# Approximate values from a learned model for materials that may not exist

Q: What does ML-HSE06 with spin–orbit coupling give for the In0.125Al0.875As0.5Sb0.5/In0.875Ga0.125As0.3125P0.6875 heterojunction (substrate: InAs(001)) (remark: this method failed a lab check)?
A: The valence-band edge of In0.125Al0.875As0.5Sb0.5 above that of In0.875Ga0.125As0.3125P0.6875 is 0.15 eV.

Task: estimate the ML-r²SCAN+rVV10 result for KNbSi3O9 (P-6c2).
Answer: ΔHf -2.99 eV per atom

Q: What does ML-r²SCAN with HSE06 band edges give for the point defect H_i in SrSn7P10 (P1) (growth conditions giving the lowest defect formation energy) (remark: further charges may be stable)?
A: The E_form (EF at midgap) is 0.55 eV.

Task: estimate the ML-r²SCAN with hybrid band edges result for amorphous Sn0.7Sc0.3O1.13N0.48 on GaN (remark: a learned potential made the glass; this method failed a lab check).
Answer: conduction-band edge of Sn0.7Sc0.3O1.13N0.48 above that of GaN -0.59 eV

Task: estimate the ML-DFT (r2SCAN) result for the point defect V_O^{0} in Ni3Ir2O9 (R-3m) (oxygen-rich environment).
Answer: formation enthalpy 1.75 eV

Q: What does ML-r²SCAN+rVV10 with HSE06 band edges give for AgInSe2(110) on a CaO(100) substrate?
A: The valence-band edge of AgInSe2 above that of CaO is 1.20 eV.

Q: What does ML-r²SCAN on a learned potential's paths give for N migration by the vacancy mechanism in Ti7InN8 (Fm-3m) (path: the easiest)?
A: The migration barrier is 2.96 eV.

Q: What does ML-HSE06 with spin–orbit coupling give for the AlSb/AlAs heterojunction (substrate: GaAs0.75P0.25(001)) (remark: this method failed a lab check)?
A: The conduction-band edge of AlAs above that of AlSb is 0.21 eV.

Task: estimate the ML-r²SCAN+rVV10 result for amorphous Si25.9Zr11.1Ca2.8O27.1N33.1 (remark: a learned potential made the glass).
Answer: Young's modulus (Y) 144 GPa

Q: What does ML-r²SCAN+rVV10 with HSE06 band edges give for monolayer WSe2 on Cu(110) (remark: this method failed a lab check)?
A: The Ec − EF at the interface is 0.63 eV.

Task: estimate the ML-DFT (r2SCAN) result for GaAs(100) covered by VH2.
Answer: interfacial energy 1.21 J/m^2

Q: What does ML-r²SCAN+rVV10 give for a film of rock-salt NbN(100) on trigonal La2O3(0001) (remark: this method failed a lab check)?
A: The work of separation per unit area is 1.37 J/m^2.

Q: What does ML-r²SCAN+U and HSE06 give for GdCrO4 (I4122)?
A: The ε(0) is 13.5.

Task: estimate the ML-HSE06 with spin–orbit coupling result for GaAs0.5625P0.4375/GaAs0.8125P0.1875 on GaAs(001) (remark: this method failed a lab check).
Answer: valence-band edge of GaAs0.5625P0.4375 above that of GaAs0.8125P0.1875 -0.07 eV

Task: estimate the ML-r²SCAN+D4 result for Ti3As2Se9 (P31m).
Answer: bulk modulus K 28.6 GPa

Task: estimate the ML-DFT (r2SCAN) result for Y24O33(AsO4)2 (P222).
Answer: bulk modulus K 139 GPa

Task: estimate the ML-DFT (r2SCAN) result for the point defect V_Ga^{0} in RbGaH3 (P-62m) (gallium-rich environment).
Answer: formation enthalpy 1.57 eV

Task: estimate the ML-r²SCAN+rVV10 result for amorphous Ge14Sb5Se51Te30 (remark: a learned potential made the glass).
Answer: Young's modulus (Y) 16.3 GPa

Task: estimate the ML-r²SCAN+rVV10 with HSE06 band edges result for Te on Sb's site in CuSbS3 (R-3) (remark: further charges may be stable).
Answer: ε(1+/0) − Ev 0.64 eV

Task: estimate the ML-DFT (r2SCAN) result for the (10-14) surface of GaTiS2 (R-3m).
Answer: surface energy per unit area 0.25 J/m^2

Q: What does ML-DFT (r2SCAN) give for TiCoAg2 (P4/mmm)?
A: The predicted band gap is 0.00 eV.

Task: estimate the ML-r²SCAN with HSE06's shift result for amorphous (Hf0.56Ge0.28Zr0.16)O2 (remark: a learned potential made the glass; this method failed a lab check).
Answer: predicted E_Tauc 5.27 eV

Task: estimate the ML-hybrid DFT (HSE06) result for Ga2VO4 (Pmmn).
Answer: predicted band gap 0.95 eV

Q: What does ML-DFT (r2SCAN) give for BaHf(PO4)2 (C2/c) (calculated at 300 K)?
A: The isotopically pure κph is 1.54 W m-1 K-1.

Task: estimate the ML-DFT (r2SCAN) result for the (111) facet of HfSnSe (P4/nmm).
Answer: vacuum work function 4.18 eV

Q: What does ML-r²SCAN+rVV10 give for amorphous Si18.8Al6.9B6.5Y4O63.8 (remark: a learned potential made the glass)?
A: The energy of formation ΔEf is -3.02 eV per atom.

Task: estimate the ML-hybrid DFT (HSE06) result for Lu2MnTiO6 (P21/c).
Answer: optical dielectric constant 4.68

Task: estimate the ML-r²SCAN+rVV10 result for the (311) facet of BaZn2 (Fd-3m).
Answer: surface energy per unit area 0.61 J/m^2

Q: What does ML-r²SCAN+rVV10 with HSE06 band edges give for the point defect V_Sn in SnGeS2 (P21/m) (growth conditions giving the lowest defect formation energy) (remark: further charges may be stable)?
A: The E_form (EF at midgap) is 0.37 eV.

Q: What does ML-DD-r²SCANH with spin-orbit coupling give for Sb3AsSe6 (R3)?
A: The predicted band gap is 0.89 eV.

Task: estimate the ML-r²SCAN+rVV10 result for BL Ta2SiS4 (remark: this method failed a lab check).
Answer: separation energy per unit area 0.343 J/m^2

Task: estimate the ML model of the study of adsorption in HSE06 (starting from r²SCAN's structures) result for the (010) facet of BiVSe4 (Pbcn).
Answer: E_ads of CO (HSE06) -0.09 eV